Li5CuO3 (space group Cccm) by ML-DD-r2SCANH with spin-orbit coupling => predicted band gap 4.67 eV
Y in the W matrix (T = 750 K) by ML-r2SCAN => free energy of segregation to grain boundaries -1.86 eV
SrHfxTi1−xO3 (x = 0.25)–Sr0.5Pb0.5Hf0.5Ti0.5O3 heterointerface on SrTiO3(001) by an ML model of a dielectric-dependent hybrid+SOC (remark: this method failed a lab check) => electron barrier from the first layer into the second 0.57 eV
CaY2HfSe6 (space group C2/m), Y antisite on the Se site by ML-DD-RSH-CAM (remark: further charges may be stable) => transition level above valence band (0/-1) 2.48 eV
a-Hf0.9Ba0.1O1.9/Si gate stack by ML-r2SCAN with hybrid band edges (remark: a learned potential made the glass; this method failed a lab check) => electron barrier 1.60 eV
CrFe3 (space group Im-3m), Cr diffusing interstitially, path: the easiest by ML-r2SCAN on a learned potential's paths => migration barrier 0.49 eV
ordered Sn0.25Ge0.5Si0.25 (space group P-3) by ML-r2SCAN => predicted band gap 0.10 eV
Ca8N4S (space group Cmm2), (0 1 0) facet, from the bulk band edges by ML-r2SCAN+rVV10 => ionization potential 2.90 eV
hexagonal NbN(10-10) grown on hexagonal MoTe2(0001) by ML-r2SCAN+rVV10 (remark: this method failed a lab check) => work of separation 0.45 J/m²
Ti4CdB6 (space group Cmmm) by ML-r2SCAN => resistivity at 300 K 19.2 μΩ cm
amorphous Zr47Si32La21 oxide by ML-r2SCAN+rVV10 (remark: a learned potential made the glass) => density 4.75 g/cm³
Ag0.25Ta0.17Se0.58 glass by ML-r2SCAN (remark: a learned potential made the glass) => static dielectric constant 19.0